Machine-learning estimates, not calculations

Within surrogate r²SCAN+rVV10, RhSi (100)/MgCN2 (01-12) (remark: this method failed a lab check: work of separation) is found to have an interfacial work of separation of 0.63 J/m^2.
SrZnF4 (101)/Rb2PbCl6 (100) was studied in surrogate r²SCAN+rVV10, where its interfacial work of separation equals 0.36 J/m^2.
P6/mmm AlB2(0001) on Pbcn CaNb2O6(010) was studied in surrogate r²SCAN+rVV10 (remark: this method failed a lab check: work of separation), where its interfacial work of separation equals 1.35 J/m^2.
Within surrogate r²SCAN+rVV10, Pt3Sn(111) on Ru-ended RuSi(111) (caesium chloride structure) (remark: this method has passed no lab check, and failed one on pairs that react) is found to have an interfacial work of separation of 3.1 J/m^2.
TaSe3 (001)/LiZnP (110) was studied in surrogate r²SCAN+rVV10 (remark: this method failed a lab check: work of separation), where its interfacial work of separation equals 0.55 J/m^2.
hexagonal GaN (10-10)/RbLaO2 (10-14) was studied in surrogate r²SCAN+rVV10, where its interfacial work of separation equals 0.96 J/m^2.
PtSb (10-10)/HfIr3 (100) was studied in surrogate r²SCAN+rVV10, where its interfacial work of separation equals 3 J/m^2.
CuInS2 (110)/Se (10-10) was studied in surrogate r²SCAN+rVV10, where its interfacial work of separation equals 0.29 J/m^2.
monoclinic HfZrO4 (001) [ferroelectric hafnia (100)]/LiZnN (110) was studied in surrogate r²SCAN+rVV10, where its interfacial work of separation equals 1.26 J/m^2.
Within surrogate r²SCAN+rVV10, I-4 Zr3Te(110) on Pm-3m ScPt3(110) is found to have an interfacial work of separation of 5.81 J/m^2.
Cu2CdSnTe4 (001)/ZnTe (110) was studied in surrogate r²SCAN+rVV10, where its interfacial work of separation equals 0.27 J/m^2.
Cr2AlC (0001)/Mo3Si (100) was studied in surrogate r²SCAN+rVV10, where its interfacial work of separation equals 5.08 J/m^2.
Within surrogate r²SCAN+rVV10, Be (0001)/RhSi (100) is found to have an interfacial work of separation of 2.61 J/m^2.
PtGeSe (010)/cubic CdS (110) was studied in surrogate r²SCAN+rVV10, where its interfacial work of separation equals 0.39 J/m^2.
Within surrogate r²SCAN+rVV10, Fm-3m Ir(100) on Ibam SiS2(010) (remark: this method failed a lab check: work of separation) is found to have an interfacial work of separation of 2.4 J/m^2.
Hf2Si (101)/Hf3Al3C5 (0001) was studied in surrogate r²SCAN+rVV10, where its interfacial work of separation equals 2.85 J/m^2.